Values estimated by a neural network for known or invented materials

With ML-DFT-r2SCAN, we obtain for Re2ZnN4 [Imm2, #44] a hole density of states mass of 0.91 m_e.
With ML-DFT-r2SCAN, we obtain for Sn2PO4Br [Ama2, #40] a largest longitudinal g of 89 mV m/N.
Calculations on Eu2HoTe6 [Amm2] with ML-DFT-r2SCAN yield a mean sound speed of 2.02 km/s.
With ML-DFT-r2SCAN, we obtain for Cu5Pd5Si2 [F-43m, #216] an isochoric specific heat at 298 K of 0.310 J/(g K).
With ML-DFT-r2SCAN, we obtain for CaY2S4 [Fd-3m] a vibrational free energy (200 K) of 16.4 meV/atom.
Calculations on SbAsOSeS [P21] with ML-DFT-HSE06 yield a predicted least direct gap of 2.57 eV.
With ML-DFT-r2SCAN, we obtain for Mn7Sc2MgBa4P14 [I4/mmm, #139] a resistivity times mean free path along worst axis of 254 ×10⁻¹⁶ Ω m².
Calculations on FrSeH [P21/m, #11] with ML-r²SCAN+rVV10 shifted to the HSE06 gap yield a birefringence at long wavelengths of 0.032.
Calculations on ZrCoSr2O6 [Fm-3m, #225] with ML-DFT-HSE06 yield a reflectance below the gap of 0.161.
With ML-r²SCAN + spin-orbit coupling, we obtain for HgTl2Br4 [P21/m, #11] a conduction spin splitting of 0.0 meV.
With ML-DFT-r2SCAN, we obtain for CuFe4Hf5 [P4/mmm, #123] an absorption of a small sphere in water (700 to 1350 nm) of 5.27 μm²/μm³.
With ML-DFT-r2SCAN, we obtain for Rh3Si [Pm-3m] an absorption of a small sphere in water (400 to 700 nm) of 9.1 μm²/μm³.